Learned estimates of DFT results for real and hypothetical materials (not simulated directly)

Within ML-r2SCAN meta-GGA, TaNbPdP in #11 is found to have a Young's modulus of 231 GPa.
LaAg₅In₂ in #12 was studied in ML-r2SCAN meta-GGA, where its lowest plasma frequency equals 3.86 eV.
Within ML-r2SCAN meta-GGA, Y₄FeSiIr₂ in #123 is found to have an absorption of a small sphere in water (700 to 1350 nm) of 5.94 μm²/μm³.
Rb₃HgCl₅ in #140 was studied in ML-r²SCAN+rVV10 shifted to the HSE06 gap, where its birefringence at long wavelengths equals 0.0177.
Within ML-r2SCAN meta-GGA, GdBiO₂Te in #107 (at 300 K) is found to have a frequency below which heat is carried (50%) of 62.2 cm-1.
ZnWF6 in R-3 was studied in ML-r²SCAN+U shifted to the HSE06 gap, where its direct absorption at 589 nm equals 0.0 per μm.
Within ML-r2SCAN meta-GGA, Cs₂CoH₅ in #123 is found to have an electron density of states mass of 2.34 m_e.
Sr₃Cu₂Tc₃O₁₀ in #2 was studied in ML-r²SCAN+U shifted to the HSE06 gap, where its estimated onset above band gap equals 0.161 eV.
Hf₂ZrScPd₈Pt₄ in #139 was studied in ML-r2SCAN meta-GGA, where its elastic constant (C12) equals 159 GPa.
Within ML-r2SCAN meta-GGA, Hf6Ag5Cu in Cmmm is found to have an interband ε2 (2 eV) of 16.0.
Within ML-HSE06 + SOC, In0.9375Ga0.0625As/In0.6875Al0.3125As0.125P0.875 on InP(001) is found to have an estimated first layer's gap of 0.335 eV.
TiMgIr₄Ga₂ in #123 was studied in ML-r2SCAN meta-GGA, where its reflectance (550 nm) equals 48.8 %.